1. Th$_{16}$H$_{20}$FeN$_{14}$S$_{2}$ in Amm2, No. 38: ML-r²SCAN+rVV10 shifted to the HSE06 gap refractive index at 589 nm 2.7
2. triclinic C12H8AgN3O5 in P-1, no. 2: ML-r²SCAN+rVV10 shifted to the HSE06 gap refractive index at 589 nm 1.9
3. Ru$_{2}$Cd$_{2}$Ba$_{2}$SF$_{14}$ in P2$_{1}$2$_{1}$2$_{1}$, No. 19: ML-r²SCAN shifted to the HSE06 gap refractive index at 589 nm 1.8
4. BiO$_{5}$P in P2$_{1}$2$_{1}$2$_{1}$, No. 19: ML-r²SCAN shifted to the HSE06 gap refractive index at 589 nm 2.0
5. PaMn$_{2}$Li$_{3}$S$_{6}$ in C2/m, No. 12: ML-r²SCAN shifted to the HSE06 gap refractive index at 589 nm 2.7
6. Nb$_{2}$BaAs$_{2}$O$_{11}$ in R-3m, No. 166: ML-r²SCAN shifted to the HSE06 gap refractive index at 589 nm 2.0
7. CuBSeTe in I212121: ML-r²SCAN shifted to the HSE06 gap refractive index at 589 nm 3.4
8. Zn$_{3}$Be$_{3}$Te$_{3}$P$_{14}$ in P1, No. 1: an ML model of an independent-particle absorption spectrum (r²SCAN+rVV10, shifted to HSE06's gap) refractive index at 589 nm 3.6
9. K4TeP2S8 in P-1: ML-r²SCAN+rVV10 shifted to the HSE06 gap refractive index at 589 nm 2.3
10. MnMgGe$_{3}$O$_{8}$ in P6$_{3}$mc, No. 186: ML-r²SCAN+U shifted to the HSE06 gap refractive index at 589 nm 1.9
11. IrK$_{2}$F$_{6}$ in P6$_{3}$mc, No. 186: ML-r²SCAN shifted to the HSE06 gap refractive index at 589 nm 1.6
12. CH$_{4}$YbF$_{3}$ in R3, No. 146: ML-r²SCAN shifted to the HSE06 gap refractive index at 589 nm 1.5
13. ZrHfO$_{4}$ in P1, No. 1: ML-r²SCAN shifted to the HSE06 gap refractive index at 589 nm 2.1
14. Zn$_{2}$TeS in R3m, No. 160: an ML model of an independent-particle absorption spectrum (r²SCAN+rVV10, shifted to HSE06's gap) refractive index at 589 nm 2.7
15. InSr$_{2}$LiGe$_{2}$ in Pnma, No. 62: ML-r²SCAN shifted to the HSE06 gap refractive index at 589 nm 4.6
16. C$_{3}$H$_{8}$N$_{4}$O$_{2}$S in P2$_{1}$/c, No. 14: ML-r²SCAN+rVV10 shifted to the HSE06 gap refractive index at 589 nm 1.8
17. C$_{24}$H$_{10}$Cd$_{2}$F$_{4}$O$_{10}$P$_{2}$ in P-1, No. 2: ML-r²SCAN+rVV10 shifted to the HSE06 gap refractive index at 589 nm 1.8
18. BiAgSe2S2 in P21/m: ML-r²SCAN shifted to the HSE06 gap refractive index at 589 nm 4.2
19. MoAlO$_{4}$ in P2$_{1}$/c, No. 14: ML-r²SCAN shifted to the HSE06 gap refractive index at 589 nm 2.8
20. ZrCd4SnPb2O12 in P-1: ML-r²SCAN shifted to the HSE06 gap refractive index at 589 nm 2.3
21. CuAl3O5 in R3: ML-r²SCAN shifted to the HSE06 gap refractive index at 589 nm 1.8
22. CaZrB$_{2}$O$_{6}$ in R-3, No. 148: ML-r²SCAN shifted to the HSE06 gap refractive index at 589 nm 1.8
23. Sr3AsP in Cmmm: ML-r²SCAN+rVV10 shifted to the HSE06 gap refractive index at 589 nm 3.3
24. CuNaPO$_{4}$ in Pnma, No. 62: ML-r²SCAN+U shifted to the HSE06 gap refractive index at 589 nm 1.7
25. C$_{15}$H$_{10}$I$_{2}$O$_{2}$ in P-1, No. 2: ML-r²SCAN+rVV10 shifted to the HSE06 gap refractive index at 589 nm 2.0
26. S$_{12}$H$_{11}$F$_{3}$N$_{6}$ in P-1, No. 2: ML-r²SCAN+rVV10 shifted to the HSE06 gap refractive index at 589 nm 2.0
27. ZnNd$_{2}$BaO$_{5}$ in I4/mcm, No. 140: ML-r²SCAN+rVV10 shifted to the HSE06 gap refractive index at 589 nm 2.1
28. ZnCuVO$_{5}$H in P2$_{1}$2$_{1}$2$_{1}$, No. 19: ML-r²SCAN shifted to the HSE06 gap refractive index at 589 nm 2.0
29. PVO4 in Cmmm: ML-r²SCAN shifted to the HSE06 gap refractive index at 589 nm 2.0
30. C12H24CaCl2N6O7 in C2: ML-r²SCAN+rVV10 shifted to the HSE06 gap refractive index at 589 nm 1.6
31. Rb$_{2}$Se$_{2}$O$_{7}$ in P1, No. 1: ML-r²SCAN shifted to the HSE06 gap refractive index at 589 nm 1.6
32. ScPS$_{4}$ in C2/m, No. 12: ML-r²SCAN+rVV10 shifted to the HSE06 gap refractive index at 589 nm 2.5